Estimates, from a fitted model

# ML-estimated Debye temperature [K]
Cd0.08Ba0.92Ag2Se4Sn = 160
SrTlSn4 = 153
HoIrN = 286
CuBr0.2I1.8 = 133
CuBi2 = 151
Ba3Al2Si6O18 = 489
SrPdSb = 221
CsMnH2OF4 = 224
Co0.1Cr0.9As = 364
Sc2CdSe2O2 = 288
Mo5Sn1.65P1.35 = 349
Hf5Si4Rh2 = 368
Sc5O9 = 675
K2Cu3H8Se4O16 = 300
La0.5Sm9.5S19 = 309
CuI2 = 134
MnTiCu2Sb2 (F-43m, no. 216) = 274
ZnNiAs = 288
HfCSi = 500
LaTa4As12 = 356
SrAg2Ga = 194
Nb0.05Ta0.95Co1.23Te3 = 176
Sr2CuTe0.62W0.38O6 = 398
YCu2Bi2Te2O4 = 218